# Machine-learning estimates for possibly hypothetical materials (not calculations)

Within ML-HSE06+SOC, the interface of Al₀.₆₂₅Ga₀.₃₇₅As₀.₉₃₇₅P₀.₀₆₂₅ with AlSb on a (001) InP substrate (remark: this method failed a lab check) is found to have an electron barrier from the first layer into the second of 0.19 eV.